Machine-learning estimates, not calculations

{"formula": "Fm-3m YH2(111) on Imma BaAg2(112)", "xc": "ML-estimated r2SCAN+rVV10", "separation work [J/m^2]": 1}
{"formula": "V (100) on a TaSi2 (10-11) substrate", "xc": "ML-estimated r2SCAN+rVV10", "separation work [J/m^2]": 4.7}
{"formula": "Fd-3m LaRh2(110) on Fm-3m Au(110)", "xc": "ML-estimated r2SCAN+rVV10", "separation work [J/m^2]": 3.1}
{"formula": "P63/mmc Nb2GaC(10-10) on I41/amd TbPO4(100)", "xc": "ML-estimated r2SCAN+rVV10", "remark": "this method failed a lab check: work of separation", "separation work [J/m^2]": 0.8}
{"formula": "Cu (100) on an YH2 (111) substrate", "xc": "ML-estimated r2SCAN+rVV10", "separation work [J/m^2]": 2}
{"formula": "GdSb (100) on a Ni (111) substrate", "xc": "ML-estimated r2SCAN+rVV10", "separation work [J/m^2]": 2.6}
{"formula": "P4/mmm NbIr(101) on I4/mcm Mo5Si3(110)", "xc": "ML-estimated r2SCAN+rVV10", "separation work [J/m^2]": 4.5}
{"formula": "TiB (210) on a Ti2AlN (10-10) substrate", "xc": "ML-estimated r2SCAN+rVV10", "separation work [J/m^2]": 2.2}
{"formula": "W5Si3 (110) on a HgCdO2 (11-1) substrate", "xc": "ML-estimated r2SCAN+rVV10", "remark": "this method failed a lab check: work of separation", "separation work [J/m^2]": 3.2}
{"formula": "Fe4N (110) on a hexagonal YSi2 (10-10) substrate", "xc": "ML-estimated r2SCAN+rVV10", "separation work [J/m^2]": 3.3}
{"formula": "Ta2N (0001) on a LaNi2 (111) substrate", "xc": "ML-estimated r2SCAN+rVV10", "separation work [J/m^2]": 3.3}
{"formula": "Nb2C (011) on an InSe (0001) [P63/mmc] substrate", "xc": "ML-estimated r2SCAN+rVV10", "remark": "this method failed a lab check: work of separation", "separation work [J/m^2]": 1.4}
{"formula": "MnF2 (100) on a LaP (100) substrate", "xc": "ML-estimated r2SCAN+rVV10", "separation work [J/m^2]": 0.8}
{"formula": "Pd20Te7 (11-20) on an AgI (110) substrate", "xc": "ML-estimated r2SCAN+rVV10", "remark": "this method failed a lab check: work of separation", "separation work [J/m^2]": 0.8}
{"formula": "TaGe2 (0001) on an IrSi (101) substrate", "xc": "ML-estimated r2SCAN+rVV10", "separation work [J/m^2]": 2.9}
{"formula": "Pnma TiB(001) on P-3m1 CaMg2Sb2(0001)", "xc": "ML-estimated r2SCAN+rVV10", "remark": "this method failed a lab check: work of separation", "separation work [J/m^2]": 1.8}
{"formula": "HfSi2 (021) on a ThGe (100) substrate", "xc": "ML-estimated r2SCAN+rVV10", "separation work [J/m^2]": 1.8}
{"formula": "Ag (111) on a hexagonal Si3N4 (10-10) substrate", "xc": "ML-estimated r2SCAN+rVV10", "remark": "this method failed a lab check: work of separation", "separation work [J/m^2]": 1.6}
{"formula": "Co2Al9 (101) on a Ti3AlC2 (0001) substrate", "xc": "ML-estimated r2SCAN+rVV10", "separation work [J/m^2]": 4.1}
{"formula": "I4/mmm TiGa3(112) on I41/a CaWO4(001)", "xc": "ML-estimated r2SCAN+rVV10", "remark": "this method failed a lab check: work of separation", "separation work [J/m^2]": 1}
{"formula": "TiAl (110) on a RbN3 (001) substrate", "xc": "ML-estimated r2SCAN+rVV10", "remark": "this method failed a lab check: work of separation", "separation work [J/m^2]": 1.4}
{"formula": "KCl (100) on a SrO2 (001) substrate", "xc": "ML-estimated r2SCAN+rVV10", "separation work [J/m^2]": 0.3}
{"formula": "Cmcm Hf3AlN(021) on I4/m Ti4O5(100)", "xc": "ML-estimated r2SCAN+rVV10", "separation work [J/m^2]": 2.7}
{"formula": "Pm-3m LaB6(111) on R-3m Al4C3(0001)", "xc": "ML-estimated r2SCAN+rVV10", "remark": "this method failed a lab check: work of separation", "separation work [J/m^2]": 0.9}
{"formula": "MoC (10−11) with a Pt3Sn (111) overlayer", "xc": "ML-estimated r2SCAN+rVV10", "remark": "this method has passed no lab check, and failed one on pairs that react", "ideal work of separation (W_sep) [J/m^2]": 3.4}
{"formula": "TiRe (110) on an AlB2 (10-12) substrate", "xc": "ML-estimated r2SCAN+rVV10", "separation work [J/m^2]": 4.6}
{"formula": "YPd3 (110) on a Nb (111) substrate", "xc": "ML-estimated r2SCAN+rVV10", "separation work [J/m^2]": 4.2}
{"formula": "Pt (110) on a NbAs (001) substrate", "xc": "ML-estimated r2SCAN+rVV10", "separation work [J/m^2]": 5.3}
{"formula": "TiRu (110) on a VB2 (10-12) substrate", "xc": "ML-estimated r2SCAN+rVV10", "separation work [J/m^2]": 4.5}
{"formula": "Sr(111) on Li2SiO3(100) (lithium metasilicate structure)", "xc": "ML-estimated r2SCAN+rVV10", "remark": "this method failed a lab check: a work of adhesion's change between two substrates", "ideal work of separation (W_sep) [J/m^2]": 0.4}
{"formula": "TmMg (100) on a MnIr (112) substrate", "xc": "ML-estimated r2SCAN+rVV10", "separation work [J/m^2]": 3.6}
{"formula": "HfMo2 (100) on a ZrRh3 (100) substrate", "xc": "ML-estimated r2SCAN+rVV10", "separation work [J/m^2]": 5.6}